Surrogate-model predictions

{"compound": "monoclinic hafnium dioxide", "space_group": "No. 14", "system": "Nb–Se complex (Nb_Hf–Se_O)", "method": "surrogate HSE", "binding energy (positive if they attract) (between neutral defects) [eV]": 0.41}